Q: What does ML-DFT (r2SCAN) give for Sn5AsSe4 (space group Immm)?
A: The Debye temperature is 229 K.

Task: estimate the ML-DFT (r2SCAN) result for Ba2Zr7O16 (space group R-3).
Answer: electron mass (along c) 3.0 m_e

Task: estimate the ML-DFT (r2SCAN) result for MgPt3As (space group C2/m).
Answer: absorption of a small sphere in water (400 to 700 nm) 15.8 μm²/μm³

Task: estimate the ML-r2SCAN+rVV10 result for Li14Y6Ga7Sn9Te29Se3 (space group P21/m).
Answer: reflectance (650 nm) 34.4 %

Q: What does ML-DFT (r2SCAN) give for Hg15Se4S6F10 (space group P-1)?
A: The hole polaron binding is 97 meV.

Q: What does ML-DFT (r2SCAN) give for YNbSO (space group P4/nmm)?
A: The bulk over shear modulus is 2.51.

Q: What does ML-DFT (r2SCAN) give for YCoSb2 (space group I4/mmm)?
A: The states at the Fermi level is 0.362 per eV per atom.

Q: What does ML-DFT (r2SCAN) give for Yb2PtAs2 (space group P63/mmc)?
A: The cohesive energy is 4.33 eV/atom.

Q: What does ML-DFT (r2SCAN) give for Pt2VGe (space group Pmma)?
A: The lowest plasma frequency is 2.15 eV.

Task: estimate the ML-r2SCAN and HSE06 result for NaPaTiO5 (space group C2/c).
Answer: reflectance below the gap 0.086

Task: estimate the ML-r2SCAN+rVV10 with HSE06 band edges result for a cubic SrO(100)/trigonal BaZnO2(10-10) heterostructure.
Answer: conduction offset (film less substrate) 0.91 eV

Q: What does ML-DFT (r2SCAN) give for ordered Hf0.5Ti1.5Pd (space group C2/m)?
A: The volume is 16.8 Å³ per atom.

Task: estimate the ML-r2SCAN+rVV10 result for tetragonal BiOCl(001) covered by orthorhombic GaO2H(100).
Answer: interface dipole 0.16 eV

Q: What does ML-r2SCAN+rVV10 give for Cs2Na4Ge3Te3O6 (space group C2/m)?
A: The volume is 23.7 Å³ per atom.

Q: What does ML-r2SCAN+rVV10 and r2SCAN give for BaRa3Se2S2 (space group P1)?
A: The largest thickness coupling k2 is 0.17 %.

Q: What does ML-r2SCAN shifted to the HSE06 gap give for Ba15SnTe8O40 (space group P1)?
A: The refractive index at long wavelengths is 1.90.

Q: What does ML-DFT (r2SCAN) give for ordered Ba0.1875Ca0.8125 (space group Amm2)?
A: The highest plasma frequency is 1.67 eV.

Task: estimate the ML-r2SCAN+U+rVV10 result for Ni6CrO8 (space group Cmmm).
Answer: log moment slope with log volume 0.31

Q: What does ML-hybrid DFT (HSE06) give for Na2CdSnSe4 (space group I-42m)?
A: The estimated least direct gap is 2.14 eV.

Task: estimate the ML-r2SCAN + SOC result for RbMg2Cs2Br7 (space group C2/m).
Answer: conduction spin splitting 0.0 meV

Task: estimate the ML-r2SCAN+U and HSE06 result for Ca2TaWO6 (space group R3).
Answer: largest thickness coupling k2 4.50 %

Q: What does ML-r2SCAN+rVV10 give for tetragonal Sn(110) covered by tetragonal Sn(101)?
A: The contact potential is -0.31 eV.

Q: What does ML-DFT (r2SCAN) give for Sr3Au4Zn2In2 (space group P-3m1)?
A: The absorption of a small sphere in water (400 to 700 nm) is 24.8 μm²/μm³.

Q: What does ML-DFT (r2SCAN) give for ScGa4Pd15 (space group P4/mmm)?
A: The least unscreened plasma energy over polarisations is 3.49 eV.

Task: estimate the ML-r2SCAN+rVV10 result for Ba3Zn2In2As2 (space group C2/m).
Answer: elastic constant (C12) 24 GPa

Q: What does ML-DFT (r2SCAN) give for MnSi6C5N2 (space group Cmc21)?
A: The hole mass (along c) is 5.8 m_e.

Q: What does ML-DFT (r2SCAN) give for ZrW2O4 (space group Immm)?
A: The absorption of a small sphere in water (700 to 1350 nm) is 4.91 μm²/μm³.

Task: estimate the ML-DFT (r2SCAN) result for Li2Cd5O5 (space group C2/m).
Answer: Debye temperature 330 K

Q: What does ML-r2SCAN+rVV10 give for LiY15In2Te12 (space group Pm-3m)?
A: The hydrostatic bulk modulus is 63 GPa.

Q: What does ML-r2SCAN+rVV10 give for cubic ScPtSb(110) covered by orthorhombic MgTi2O5(110)?
A: The interface dipole is -0.19 eV.

Task: estimate the ML-DFT (r2SCAN) result for ZrIr2Zn (space group C2/m).
Answer: Young's modulus 208 GPa

Task: estimate the ML-DFT (r2SCAN) result for NbMgCoZn (space group P1).
Answer: bulk over shear modulus 2.08